A fitted model's guesses for materials that may not exist:

1. Li (100) (Im-3m)/ZnAl₂Se₄ (100) (I-4) interface: ML-r2SCAN+rVV10 with HSE06 band edges (remark: this method failed a lab check) electron injection barrier 0.77 eV
2. C2/m Hf2Te(001) on Fm-3m CaTe(100): ML-r2SCAN+rVV10 with HSE06 band edges (remark: this method failed a lab check) electron injection barrier 0.61 eV
3. NbN (10-10) (P-6m2)/NiFe₂O₄ (100) (Imma) [spinel (110)] interface: ML-r2SCAN+rVV10 with HSE06 band edges (remark: this method failed a lab check) electron injection barrier 0.96 eV
4. ZrH₂ (101) (I4/mmm)/Ba₂ZnO₃ (010) (C2/c) interface: ML-r2SCAN+rVV10 with HSE06 band edges (remark: this method failed a lab check) electron injection barrier 2.96 eV
5. Pm-3n W(100) on Fm-3m CaS(100): ML-r2SCAN+rVV10 with HSE06 band edges (remark: this method failed a lab check) electron injection barrier 0.61 eV
6. Pm (0001) (P6₃/mmc)/Sr₃Ti₂O₇ (001) (I4/mmm) interface: ML-r2SCAN+rVV10 with HSE06 band edges (remark: this method failed a lab check; 4f levels left out) electron injection barrier 0.02 eV
7. Mo₂N (001) (I4₁/amd)/BaZrN₂ (001) (P4/nmm) interface: ML-r2SCAN+rVV10 with HSE06 band edges (remark: this method failed a lab check) electron injection barrier 0.19 eV
8. Th (111) (Fm-3m)/NbBO₄ (100) (I4₁/amd) interface: ML-r2SCAN+rVV10 with HSE06 band edges (remark: this method failed a lab check) electron injection barrier 0.46 eV
9. PtIn₂ (111) (Fm-3m)/Te (10-10) (P3₁21) interface: ML-r2SCAN+rVV10 with HSE06 band edges (remark: this method failed a lab check) electron injection barrier 0.32 eV
10. Re (0001) (P6₃/mmc)/ZnS (110) (F-43m) interface: ML-r2SCAN+rVV10 with HSE06 band edges (remark: this method failed a lab check) electron injection barrier 0.83 eV
11. Au (111) (Fm-3m)/B₆O (0001) (R-3m) interface: ML-r2SCAN+rVV10 with HSE06 band edges (remark: this method failed a lab check) electron injection barrier 0.60 eV
12. Im-3m Ta(110) on C2/m Sc2Si2O7(110): ML-r2SCAN+rVV10 with HSE06 band edges (remark: this method failed a lab check) electron injection barrier 1.37 eV